Note: every value here is a machine-learned estimate of the named method's result; none was calculated or measured. Some random noise has been added.

Next is an extra Pt atom between lattice sites at the plane of contact between amorphous Al0.8Y0.2O1.5 and Ge(001) (remark: an idealized interface; a learned potential made the glass), where ML-r2SCAN puts the segregation energy per atom (most stable interface position minus a position inside the semiconductor) at -0.8 eV.
The segregation energy per dopant atom that ML-r2SCAN assigns to C substituting for Ge sitting between the PtGe2 film and the Ge(001) surface (remark: an idealized interface) is -0.4 eV.
For an extra vanadium atom between lattice sites placed at the PtZn-on-Si(001) interface (remark: an idealized interface), we find the ML-r2SCAN segregation energy per atom (most stable interface position minus a position inside the semiconductor) to be -1.7 eV.
The value we adopt for the ML-r2SCAN segregation energy (minimum dopant energy over interface sites minus its energy within the semiconductor) of Pd at an interstitial site located at the Si(001)/Al boundary (remark: an idealized interface) is about -1.8 eV.
Note on S at a site normally held by Si at the junction of Ni3Ge and Si(111) (remark: an idealized interface): segregation energy (dopant energy at the best interface site minus that inside the semiconductor) with ML-r2SCAN is about -1.7 eV.
ML-r2SCAN puts the segregation energy per atom (most stable interface position minus a position inside the semiconductor) for a substitutional As atom in the interfacial region of Lu3Si5 (AlB2 type with ordered vacancies)/Si(111) (remark: an idealized interface) at -0.6 eV.
As for a single Ti interstitial at the plane of contact between TaRu and Ge(001) (remark: an idealized interface), the minimum segregation energy (interface minus semiconductor interior, at the most favourable site) with ML-r2SCAN comes out at about -1.8 eV.
The ML-r2SCAN value of the dopant segregation energy for the Pt3In/Si(110) heterointerface hosting the Al_Si substitutional defect (remark: an idealized interface) is -1.5 eV.
For the Ru_i defect at the interface of SiGe(110) with an overlayer of Re (remark: an idealized interface), ML-r2SCAN gives the segregation energy per atom (most stable interface position minus a position inside the semiconductor) as -2.42 eV.
Turning to one Fe atom in an interstitial position at the junction of IrSi and Si(110) (remark: an idealized interface), the ML-r2SCAN interface segregation energy amounts to about -2.4 eV.
